Values estimated by a neural network for real and hypothetical materials (not simulated directly)

* CdInSSb in P-3: ML-HSE06, on the structure from r²SCANh electronic contribution to the relative permittivity at the HSE06 level 9.0
* Ba5O6Sr in C2/m: ML-r²SCAN and r²SCAN+rVV10 optical dielectric constant 3.88
* MgO6Pt3 in Cmmm: ML-r2SCAN optical dielectric constant 10.2
* Mn2GeC4 in I-4: ML-B3LYP optical dielectric constant 11.1
* Ca15Cu12Ge5S27 in Pm: ML-r2SCAN optical dielectric constant 7.19
* CoHLiO5S in P2_1/c: ML-HSE06 optical dielectric constant 2.66
* half-Heusler lithium zinc phosphide: ML-r2SCAN ε∞ (r2SCAN) 8.7
* Ge7O16Ti in P1: ML-r²SCANh optical dielectric constant 2.68
* Fe3Mg26Ni8O40V2 in P-1: ML-HSE06 optical dielectric constant 3.71
* FeGa2Mg5Ni2O12 in C2/c: ML-r²SCAN+U and HSE06 optical dielectric constant 4.09
* As4FeMnS12 in C2: ML-r²SCAN+U and HSE06 optical dielectric constant 7.13
* BaBiGaO4 in P2_1: ML-r2SCAN optical dielectric constant 3.73
* AlBeN4PZn in I-4: ML-r2SCAN ε∞ (r2SCAN) 4.63
* C7H16ClN3SSn in P-1: ML-HSE06 optical dielectric constant 2.84
* C11H9N5S in P-1: ML-HSE06 optical dielectric constant 3.17
* Mg25Mn7S29Se3 in P-1: ML-r²SCAN and HSE06 optical dielectric constant 5.19
* Be2O8Ru3 in C2/m: ML-HSE06 optical dielectric constant 7.24
* FeGaN2 in P6_3mc: ML-HSE06 optical dielectric constant 7.23
* Na2Ca2Sc(AsO4)3 in Iba2: ML-r2SCAN optical dielectric constant 3.14
* AsBN14Sn14Sr7 in Imma: ML-r2SCAN ε∞ (r2SCAN) 8.9
* NaUO2(PO4)·4H2O in P4/n: ML-r²SCAN and r²SCAN+rVV10 optical dielectric constant 2.60
* CsRbS3Sn in C2/m: ML-HSE06 optical dielectric constant 3.48
* CNS2F5 in P-1: ML-r2SCAN ε∞ (r2SCAN) 2.42
* AgLi2S2TaTe2 in Cmm2: ML-HSE06 optical dielectric constant 4.31
* As2O8SrV in C2/m: ML-r²SCAN+U and HSE06 optical dielectric constant 3.52
* Cl4INa5 in R-3m: ML-HSE06 optical dielectric constant 2.64
* cobalt pyrophosphate in P2_1/c: ML-HSE06 optical dielectric constant 3.03
* EuO8P2Rb3 in P-3m1: ML-r2SCAN optical dielectric constant 2.95
* CuBeAlO3 in P3m1: ML-r2SCAN optical dielectric constant 4.51
* C16H12BrN3S in P-1: ML-r2SCAN ε∞ (r2SCAN) 3.25
* O16SbTa3Y4 in Ima2: ML-r2SCAN ε∞ (r2SCAN) 4.39
* B3BaHN4 in Pnma: ML-r2SCAN ε∞ (r2SCAN) 4.00